{"compound": "Rh4Pt2ZnPuCa", "space_group": "R-3m", "method": "ML-r2SCAN", "predicted fundamental gap including spin–orbit effects [eV]": 0.00}
{"compound": "ZnHgSiO4", "space_group": "Cm", "method": "ML-HSE06", "predicted fundamental gap including spin–orbit effects [eV]": 2.89}